## Tb3CuSiSe7 (P63), Mg on Cu's site
ML-HSE06 results
remark: further charges may be stable; 4f levels left out
transition level above valence band (+1/0): 2.34 eV

## Ba2La2Bi3 (I213), (310) surface
ML-r2SCAN results
adsorption energy of H by r2SCAN: -0.85 eV

## Ga₀.₈₁₂₅In₀.₁₈₇₅As–In₀.₂₅Al₀.₇₅As₀.₃₇₅P₀.₆₂₅ heterointerface on a (001) GaAs substrate
ML-HSE06 with spin–orbit coupling results
remark: this method failed a lab check
hole barrier from the first layer into the second: 0.75 eV

## As₄CePtTc₆Te₄ (Pmm2), (112) facet
ML-RPBE results
adsorption energy of OH by RPBE: -0.60 eV

## GaSb/InAs0.1875P0.8125 on GaSb(001)
ML-HSE06 with spin–orbit coupling results
remark: this method failed a lab check
hole barrier from the first layer into the second: 0.74 eV

## YN(100)/ZnSnSb₂(100) heterostructure
ML-r²SCAN+rVV10 with HSE06 band edges results
valence offset (film less substrate): -1.08 eV

## P₂SiSr (I4̄2d)
ML-r²SCAN+rVV10 results
electron effective mass: 0.47 m_e

## Cl₆Cs₂SnSr (Fm3̄m)
ML-r²SCAN+rVV10 results
remark: without LO-TO splitting
highest zone-center phonon: 258 cm-1

## AsBrO₄Te (I4/mmm)
ML-r2SCAN results
hole mass: 1.34 m_e

## In2AsP (R3m), In vacancy
ML-HSE06 results
remark: further charges may be stable
transition level above valence band (+1/0): 0.81 eV

## AlCs₂Mg₂SbTe₃ (Cm)
ML-HSE06+D3 results
estimated band gap: 2.26 eV

## N₅Ti₄ (C2/m), neutral N vacancy, N-rich limit
ML-r2SCAN results
formation energy: 2.18 eV